Estimates for ideal, clean interfaces

Formula & Method & Remark & Ideal work of separation [J m-2] \\
\hline
half-Heusler TaRuSb(110)/vacancy-ordered double perovskite Cs$_{2}$ZrCl$_{6}$(110) stack & surrogate r2SCAN+rVV10 & - & 0.5 \\
Cmc21 MoP2(111) on Cmce Ga(100) & surrogate r2SCAN+rVV10 & - & 1.7 \\
α-Ti$_{3}$SiC$_{2}$(0001)/trigonal Ti$_{3}$O(10$\bar{1}$1) stack & surrogate r2SCAN+rVV10 & - & 4.5 \\
cubic RuAl(110)/cubic ZrO$_{2}$(111) stack & surrogate r2SCAN+rVV10 & this method failed a lab check: work of separation & 1.5 \\
Pm-3m ThRh3(100) on P63/mmc InSe(0001) & surrogate r2SCAN+rVV10 & this method failed a lab check: work of separation & 2 \\
monoclinic Te$_{2}$O$_{5}$(100)/cubic Na$_{2}$S(111) stack & surrogate r2SCAN+rVV10 & - & 1.3 \\
P6/mmm TiB2(10-12) on I41md NbP(001) & surrogate r2SCAN+rVV10 & - & 3.9 \\
I4/mcm Cr5B3(001) on P42/n Zr3Si(100) & surrogate r2SCAN+rVV10 & - & 4.5 \\
cubic La(100)/triclinic HfZrO$_{4}$(001) [baddeleyite (001)] stack & surrogate r2SCAN+rVV10 & this method failed a lab check: work of separation & 2.4 \\
cubic TiNiSn(110)/orthorhombic Sr$_{3}$GeO(100) stack & surrogate r2SCAN+rVV10 & - & 1.5 \\
P6322 Ni3N(0001) on Fm-3m ScAs(100) & surrogate r2SCAN+rVV10 & - & 2.8 \\
P-3m1 CaO2H2(0001) on Pnma CaH2(001) & surrogate r2SCAN+rVV10 & - & 0.8 \\
orthorhombic RbO(001)/hexagonal CdS(11$\bar{2}$0) stack & surrogate r2SCAN+rVV10 & - & 0.3 \\
cubic Nb$_{3}$Ge(111)/rhombohedral As(0001) stack & surrogate r2SCAN+rVV10 & - & 2.8 \\
orthorhombic TcP$_{3}$(100)/trigonal Mg$_{3}$Nb$_{6}$O$_{11}$(0001) stack & surrogate r2SCAN+rVV10 & - & 1.4 \\
F-43m BP(111)B on Fm-3m Na2O(111) & surrogate r2SCAN+rVV10 & - & 1.4 \\
hexagonal MoC(10$\bar{1}$1)/trigonal Ti$_{2}$O(01$\bar{1}$1) stack & surrogate r2SCAN+rVV10 & - & 3.6 \\
orthorhombic KAuO$_{2}$(011)/rhombohedral LiNbO$_{3}$(11$\bar{2}$0) stack & surrogate r2SCAN+rVV10 & - & 0.9 \\
L10 NbIr(110)/bcc Mo(111) stack & surrogate r2SCAN+rVV10 & - & 4.8 \\
cubic SrTl(110)/α-V$_{3}$S(110) stack & surrogate r2SCAN+rVV10 & - & 1.6 \\
Im-3m Li(100) on Pnma Sr3GeO(100) & surrogate r2SCAN+rVV10 & this method failed a lab check: work of separation & 0.9 \\
CsCl-type TmTl(111)/NaTl-type LiGa(111) stack & surrogate r2SCAN+rVV10 & - & 1.5 \\
P63/mmc Ta2AlC(0001) on P-3m1 MgBe2N2(0001) & surrogate r2SCAN+rVV10 & this method failed a lab check: work of separation & 4.1 \\
perovskite NdRhO$_{3}$(100)/cubic ZnS(100) stack & surrogate r2SCAN+rVV10 & - & 1.6 \\
Fm-3m Pb(110) on P63/mmc Tc(0001) & surrogate r2SCAN+rVV10 & - & 2.3 \\
orthorhombic Cu$_{2}$SnTe$_{3}$(010)/β-NaN$_{3}$(01$\bar{1}$2) stack & surrogate r2SCAN+rVV10 & this method failed a lab check: work of separation & 0.2 \\
C15 MgCu$_{2}$(110)/cubic NiAl(110) stack & surrogate r2SCAN+rVV10 & - & 3 \\
orthorhombic LaOS(201)/cubic SnF$_{3}$(100) stack & surrogate r2SCAN+rVV10 & - & 1 \\
monoclinic Co$_{2}$Al$_{9}$(001)/trigonal PtS$_{2}$(0001) stack & surrogate r2SCAN+rVV10 & this method failed a lab check: work of separation & 1.2 \\
tetragonal TiSb$_{2}$(110)/tetragonal CuAu(001) stack & surrogate r2SCAN+rVV10 & - & 2.6 \\
Fm-3m Co2FeAl(100) on Fm-3m Fe3Si(100) & surrogate r2SCAN+rVV10 & - & 5.8 \\
trigonal Si$_{3}$N$_{4}$(10$\bar{1}$0)/tetragonal ZnF$_{2}$(100) stack & surrogate r2SCAN+rVV10 & - & 3.4 \\